Surrogate-model predictions

ML-estimated hybrid DFT (HSE06) gives hafnium-site lanthanum neighboring zirconium-site silicon (La_{Hf}–Si_{Zr}) in HZO (Pc) (alloy with ordered site occupancy) a binding energy (positive if they attract) (La_Hf(-1) + Si_Zr(0) → La_Hf–Si_Zr(-1)) of 0.63 eV.
ML-predicted hybrid DFT (HSE06) gives As on N's site next to Mo on Ga's site in wurtzite GaN (P63mc) a binding energy (positive if they attract) (As_N(0) + Mo_Ga(0) → As_N–Mo_Ga(0)) of 0.55 eV.
ML-predicted hybrid DFT (HSE06) gives interstitial H next to interstitial Li in diamond cubic Si (Fd-3m) a binding energy (positive if they attract) (Fermi level at the valence band's top) of -0.31 eV.
surrogate hybrid DFT (HSE06) predicts that oxygen-site nitrogen neighboring aluminum-site niobium (N_{O}–Nb_{Al}) in alpha-alumina (R-3c) has a binding energy (positive if they attract) (N_O(0) + Nb_Al(+2) → N_O–Nb_Al(+2)) of 0.22 eV.